Rough figures, taken from calculations and perturbed at random

| Crystal | System | Theory | E_B (neutral) [eV] |
|---|---|---|---|
| wurtzite GaN | complex of an O atom occupying a N site and P replacing a N atom | approximate HSE06 | -0.04 |